Estimates for ideal, clean interfaces

{"formula": "Hf2Si(101) [I4/mcm] covered by Ti2AlC(0001) [P63/mmc]", "xc": "ML-predicted r2SCAN+rVV10", "work of separation [J/m²]": 3.81}
{"formula": "MoS2(0001) [P63/mmc] covered by Cu3Au(100) [Pm-3m]", "xc": "ML-predicted r2SCAN+rVV10", "remark": "this method failed a lab check: work of separation", "work of separation [J/m²]": 1.38}
{"formula": "Fm-3m Al(111) on P63/mmc TaS2(0001)", "xc": "ML-predicted r2SCAN+rVV10", "work of separation [J/m²]": 1.15}
{"formula": "Fm-3m Pt(110) on Pmn21 Cu3AsS4(010)", "xc": "ML-predicted r2SCAN+rVV10", "remark": "this method failed a lab check: work of separation", "work of separation [J/m²]": 2.18}